Formula; Space group; System; Method; Remark; Result
BaLaReN4; P21/m, #11; Re_N–N_Re double antisite, charge: 0; ML-r2SCAN meta-GGA; -; defect formation energy E_form of a closely spaced antisite pair 7.37 eV
Li7V8Co8AgF48; P321, #150; -; ML-HSE06 hybrid DFT; -; estimated band-gap energy 2.87 eV
film of NbCr2 on Si(111), with segregated N; -; -; ML-r2SCAN meta-GGA; -; interface energy per unit area -0.07 J/m^2
Zn3Ni4Sb2O12; C2/c; -; ML-r²SCAN+U and HSE06; -; optical dielectric constant 4.00
SiGeS3; P21/m, #11; -; ML-r²SCAN+rVV10; -; K_0 24.2 GPa
ZnTaN2; Pmma; -; ML-r2SCAN meta-GGA; -; K_0 220 GPa
Lu2TaBiSF12; Pnma, #62; -; ML-r²SCANh; -; static relative permittivity 11.3
amorphous Zr64Nb36 oxide; -; -; ML-r²SCAN+rVV10; a learned potential made the glass; formation energy E_f -3.35 eV/atom
AlV8N9; P63/mmc, #194; (0001)-oriented surface; ML-r2SCAN meta-GGA; -; vacuum work function 4.51 eV
Ga(010)/NiSi(111); -; -; ML-r²SCAN+rVV10; this method failed a lab check; separation work 2.34 J/m^2
ScZrZnAl; C2/m; (010) surface; ML-r2SCAN meta-GGA; -; γ_surf 1.60 J/m^2
AgHg3Cl8; C2/m; -; ML-r²SCAN+rVV10; -; estimated band-gap energy 0.43 eV
Zr6Ta9TiN8; I41/amd, #141; -; ML-DFT (PBEsol); -; estimated band-gap energy 0.00 eV
Ag2CdTeS4; Pc; S vacancy, in the growth that favours it most; ML-r²SCAN+rVV10 with HSE06 band edges; further charges may be stable; defect formation energy at mid-gap 1.14 eV
Ru3Ta/amorphous Al2O3 gate stack; -; -; ML-r2SCAN meta-GGA; a learned potential made the glass; unrelaxed W_ad 1.98 J/m^2
Al0.62Si0.38O0.991N0.466 glass; -; -; ML-r2SCAN meta-GGA; a learned potential made the glass; estimated band gap (tail states included) 3.38 eV